Estimates for ideal, clean interfaces

1. P6/mmm YB2 (11-20) deposited on Pm-3m ZrIr3 (100): ML-predicted r2SCAN+rVV10 work of separation 5.1 J/m^2
2. Au (111) coating on C49-structured ZrSi2 (001): ML-predicted r2SCAN+rVV10 (remark: this method has passed no lab check, and failed one on pairs that react) work of separation 2.52 J/m^2
3. TiN (001) coating on andalusite-structured Al2SiO5 (001): ML-predicted r2SCAN+rVV10 (remark: this method failed a lab check: a work of adhesion's change between two substrates) work of separation 0.91 J/m^2
4. Fd-3m HfW2 (110) deposited on Pm-3m SrTiO3 (110): ML-predicted r2SCAN+rVV10 (remark: this method failed a lab check: work of separation) work of separation 2.66 J/m^2
5. Pna21 CdP2 (100) deposited on F-43m TmNiSb (110): ML-predicted r2SCAN+rVV10 work of separation 1.36 J/m^2
6. R-3c Al2O3 (0001) deposited on F-43m AgI (111)B: ML-predicted r2SCAN+rVV10 work of separation 0.42 J/m^2
7. P4/mbm Mo3B2 (110) deposited on P63/mmc Pm (0001): ML-predicted r2SCAN+rVV10 work of separation 3.69 J/m^2
8. R-3c Al2O3 (0001) deposited on R-3 Y6WO12 (10-11): ML-predicted r2SCAN+rVV10 work of separation 2.27 J/m^2
9. Pbam Bi2Al4O9 (100) deposited on F-43m GaAs (100): ML-predicted r2SCAN+rVV10 work of separation 1.02 J/m^2
10. Pm-3m RbAu (110) deposited on F-43m InP (100): ML-predicted r2SCAN+rVV10 work of separation 1.3 J/m^2
11. P4/mmm FeNi (001) deposited on C2/m Al2O3 (100): ML-predicted r2SCAN+rVV10 (remark: this method failed a lab check: work of separation) work of separation 0.93 J/m^2
12. I4/mmm Ba3In2O6 (001) deposited on Fm-3m KI (110): ML-predicted r2SCAN+rVV10 work of separation 0.32 J/m^2
13. C2/m Ni3Sn4 (001) deposited on R-3m Bi (0001): ML-predicted r2SCAN+rVV10 work of separation 0.86 J/m^2
14. P63/mmc Zr3Al3C5 (0001) deposited on P42/mnm CoGa3 (111): ML-predicted r2SCAN+rVV10 work of separation 2.34 J/m^2
15. Au(001) on BaSO4(100) (baryte structure): ML-predicted r2SCAN+rVV10 (remark: this method failed a lab check: a work of adhesion's change between two substrates) work of separation 0.43 J/m^2
16. Pnma PdGe (101) deposited on Pnma BaH2 (001): ML-predicted r2SCAN+rVV10 (remark: this method failed a lab check: work of separation) work of separation 1.08 J/m^2